Properties predicted by machine learning for materials that may not exist.

When the strontium platinum germanide SrPt3Ge (Cmcm, no. 63) is calculated with ML-r2SCAN meta-GGA, the ω_p is 3.4 eV.
When RhSnV6Al12Mn (P-31m, no. 162) is calculated with ML-r2SCAN meta-GGA, the ω_p is 2.1 eV.
When Ni3Zn4 (P63/m) is calculated with ML-r2SCAN meta-GGA, the ω_p is 5.0 eV.
When Zr3In5Bi2F30 (I4/mmm) is calculated with ML-r2SCAN, from the Fermi surface, the direction-averaged plasma frequency is 1.6 eV.